Estimated by a model fitted to DFT

[ML-predicted r2SCAN+rVV10] I4/mmm NbGa3(112) on P21/c LaTaO4(100) (remark: this method failed a lab check: work of separation): work of separation per unit area = 0.92 J m⁻²
[ML-predicted r2SCAN+rVV10] Cmcm TaB(111) grown on I-42d ZnGeAs2(100) (remark: this method failed a lab check: work of separation): work of separation per unit area = 2.2 J m⁻²
[ML-predicted r2SCAN+rVV10] Fddd TiGe2(111) grown on I4/mmm VNi3(101): work of separation per unit area = 4.26 J m⁻²
[ML-predicted r2SCAN+rVV10] Fm-3m Cu(111) grown on C2 Ni5Ge3(100): work of separation per unit area = 3.17 J m⁻²
[ML-predicted r2SCAN+rVV10] P63/mmc Ru(10-11) grown on P42/nmc HfO2(001) (remark: this method failed a lab check: work of separation): work of separation per unit area = 1.67 J m⁻²
[ML-predicted r2SCAN+rVV10] I4/mmm Gd2BiO2(101) grown on P-6m2 LiPd(0001): work of separation per unit area = 1.58 J m⁻²
[ML-predicted r2SCAN+rVV10] Cmcm NbB(010) grown on Fm-3m Cu(100): work of separation per unit area = 3.72 J m⁻²
[ML-predicted r2SCAN+rVV10] I4/mcm KN3(112) on Fm-3m BaO(100): work of separation per unit area = 0.28 J m⁻²
[ML-predicted r2SCAN+rVV10] Hf(0001)/TiO2(110) (brookite type) interface (remark: this method failed a lab check: a work of adhesion's change between two substrates): interface separation energy = 2.91 J m⁻²
[ML-predicted r2SCAN+rVV10] Fm-3m Co2MnAl(110) grown on Fd-3m SrPd2(111): work of separation per unit area = 2.32 J m⁻²
[ML-predicted r2SCAN+rVV10] Cmcm SnSe(010) grown on Fd-3m Si(110): work of separation per unit area = 1.06 J m⁻²
[ML-predicted r2SCAN+rVV10] P63mc ZnS(0001)A [4H polytype] on R-3 BiI3(0001): work of separation per unit area = 0.55 J m⁻²